ML-r2SCAN meta-GGA predicts that Pb8Be(SbO3)6 (P-42_1m, no. 113) has a Poisson's coefficient ν of 0.284.
ML-r2SCAN meta-GGA predicts that the Ca-Ir compound Ca5Ir (Amm2, no. 38) has a Poisson's coefficient ν of 0.259.
ML-r2SCAN+rVV10 predicts that barium strontium gallium arsenide (Ba2SrGa2As4) (C2/m, no. 12) has a Poisson's coefficient ν of 0.260.
ML-r2SCAN meta-GGA predicts that the Ir-Zr-Pt-Sn compound IrZrPt2Sn2 (Pm, no. 6) has a Poisson's coefficient ν of 0.340.
ML-r2SCAN+rVV10 predicts that La6RhSe3S2 (C2/m, no. 12) has a Poisson's coefficient ν of 0.295.
ML-r2SCAN meta-GGA gives La2AuAl6 (P-3m1) a Poisson's coefficient ν of 0.249.
ML-r2SCAN meta-GGA predicts that the Sr-Zn-Ru-Ni compound Sr2Zn3Ru4Ni (P-4m2, no. 115) has a Poisson's coefficient ν of 0.342.
ML-r2SCAN meta-GGA predicts that lithium zinc scandium fluoride (LiZnScF6) (P-31c, no. 163) has a Poisson's coefficient ν of 0.298.